These notes report only estimates from a machine-learned model of what the named methods would give, not calculations or measurements. Some random noise has been added.

Note that the surrogate HSE06 binding energy for rutile TiO2 with Bi on the O sublattice sitting right next to the Pd interstitial (remark: all defects neutral) is about 2.2 eV.
If you need the pair binding energy for the nearest-neighbour configuration of interstitial Cu and La substituting for Hf in HfO2 (P21/c) (remark: all defects neutral), surrogate HSE06 gives 4.85 eV.
Surrogate HSE06 | a pair of adjacent defects in β-Ga2O3 comprising Fe at a site normally held by Ga and a single Zr interstitial (remark: all defects neutral) | binding energy | about 2.4 eV
Note on the nearest-neighbour pair of C at a site normally held by O and F substituting for O in GeO2 (P42/mnm): binding energy (cost of moving the two defects far apart, all species neutral) with surrogate HSE06 is about 2.11 eV.
Q: What is the surrogate HSE06 association energy (energy released on pairing, with all species neutral) for the Ru_Al substitutional defect paired with the Si_As substitutional defect at nearest-neighbour distance in zinc-blende AlAs? A: 0.8 eV.
